Estimates, from a fitted model

# ML-estimated formation enthalpy [eV/atom]; ML-estimated melting point T_m [K]; ML-estimated thermal conductivity k [W/(cm K)]; ML-estimated atomic volume [Å³]; ML-estimated Debye temperature Θ_D [K]
SrPtO3: -1.77 1700 0.054 12.44 356
Ti0.91Al0.09: -0.11 1600 0.081 17.35 421
Li2MoH2Se5 [P21]: -0.56 630 0.0151 22.7 164
Cr1.96Se2.91Ga0.09 [R-3]: -0.70 1400 0.0211 19.73 274
Lu3ScSi12: -0.40 1400 0.204 16.94 449
Ca2Y2S5: -2.40 1900 0.0259 24.3 334
CuH2C: 0.07 530 0.0497 8.96 361
YCa2: -0.01 1100 0.189 39.4 231